Within ML-r2SCAN meta-GGA, Nb5Ge3B (P63/mcm) is found to have a bulk modulus of 197 GPa. Within ML-r2SCAN+U, Ga2MnF6 (R32) is found to have a bulk modulus of 46.2 GPa. Within ML-r2SCAN meta-GGA, Zn3Mg3Si2O10 (C2221) is found to have a bulk modulus of 126 GPa. Ti3B4O12 (R-3) was studied in ML-r2SCAN+rVV10, where its bulk modulus equals 153 GPa. Within ML-r2SCAN meta-GGA, YMg3Rh2 (P6/mmm) is found to have a bulk modulus of 84 GPa. Within ML-r2SCAN meta-GGA, Sr3Y2Si3 (P4/mbm) is found to have a bulk modulus of 45.2 GPa. LaSc2Ga2 (I4/mmm) was studied in ML-r2SCAN meta-GGA, where its bulk modulus equals 66 GPa. Within ML-r2SCAN meta-GGA, SrNd7AlAs8Rh7 (Pmm2) is found to have a bulk modulus of 103 GPa.